Properties predicted by machine learning (not calculations)

When amorphous Co49Ni44Ta7 is calculated with ML-r²SCAN (remark: a learned potential made the glass), the mass density (ρ) is 9.93 g/cm^3.

We ran ML-r²SCAN on K2H2P2O6·2H2O in P21/c and found that its electron effective mass is 0.87 m₀.

When Ga0.69La0.2Al0.11O1.5 glass is calculated with ML-r²SCAN (remark: a learned potential made the glass), the zero-frequency dielectric constant is 13.7.

When PtNbAl2 in I4/mmm, tetragonal is calculated with ML-r²SCAN, the modulus of elasticity in shear is 81 GPa.

When an amorphous SiO2/HfO2 gate stack with 75% Li–25% Al oxide dipole layer is calculated with ML-r²SCAN (remark: a learned potential made the glass; this method failed a lab check; the HfO2 is largely crystalline), the threshold voltage shift is -0.674 V.

When AuIn11Sn12Se36 in P1, triclinic is calculated with ML-HSE06+D3, the estimated E_gap is 0.60 eV.

We ran ML-r²SCAN on the GaN(10-10)–Rh2Si interface and found that its energy per unit interface area is 1.68 J/m^2.

We ran ML-r²SCAN on Bi3Y on amorphous HfO2 (remark: a learned potential made the glass) and found that its rigid work of separation is 1.40 J/m^2.